This document contains no calculations or measurements, only machine-learned estimates of what each named method would give. Some random noise has been added.

Result for one Cd atom in place of a host Ga atom immediately neighbouring one Pt atom in an interstitial position in GaAs (F-43m), estimated HSE06 level, binding energy (energy released when two neutral defects form a neutral pair): 1.3 eV.
Next is Ca(111)/N-ended ε-Fe2N-type Ta2N(11-21) with 3.9e14 atoms/cm² of Cl between film and substrate (remark: this method has passed no lab check, and failed one on pairs that react), where estimated r2SCAN+rVV10 puts the separation energy per unit area (after relaxation, impurity kept on the side that minimizes the energy) at about 1.3 J/m2.
Next is a vacancy with two Be and one Se on neighbouring lattice sites in silicon, where estimated HSE06 puts the vacancy-dopant cluster binding energy (amount by which the neutral cluster lies below all its isolated neutral parts) at about 5.5 eV.
The estimated HSE06 number for the binding energy (separated minus paired, all defects neutral) of a pair of adjacent defects in rutile TiO2 comprising Si occupying one O site and one S atom in place of a host O atom is -0.05 eV.
For the interfacial dopant segregation energy of Zn on a host lattice site sitting between the Sb film and the SiGe(110) surface (remark: an idealized interface), estimated r2SCAN yields about -0.7 eV.
Our estimated r2SCAN estimate of the solute segregation energy (energy with the dopant at its preferred interface site less that with it in the semiconductor) for an interstitial Al atom at the interface of SiGe(110) with an overlayer of Ni2Si (remark: an idealized interface) is -3.28 eV.
Applied to a single Li interstitial at the boundary between Si(001) and a film of amorphous Sc0.6La0.4O1.5 (remark: an idealized interface; a learned potential made the glass), estimated r2SCAN gives the minimum segregation energy (interface minus semiconductor interior, at the most favourable site) as -1.8 eV.
What does estimated r2SCAN give for the relaxed separation work of the W(110)/SiO2(0001) (quartz structure) boundary decorated with 3.6e14 atoms/cm² of Cr (remark: not checked against measurements)? about 0.2 J/m².
Method: estimated HSE06; property: binding energy (cost of moving the two defects far apart, all species neutral); structure: an extra vanadium atom between lattice sites and Te occupying one As site on neighbouring sites in BAs; value: 0.4 eV.
Density functional theory with estimated HSE06 puts the neutral complex binding energy for the Cu interstitial in the first coordination shell of the Hf_i defect in silicon at about 0.9 eV.
This section concerns Na substituting for Ga next to the Cu interstitial in GaSb, whose pair binding energy (energy of the isolated neutral defects minus that of the neutral pair) in estimated HSE06 is 1.4 eV.
